Properties predicted by machine learning for possibly hypothetical materials (not simulated directly).

When Mg2Ge3ZnGa4 (space group Cm) is calculated with ML-r²SCAN, the interband ε2 at 1 eV is 38.3.

We ran ML-r²SCAN on CaZnSn4 (space group Cmcm, no. 63) and found that its interband ε2 at 1 eV is 58.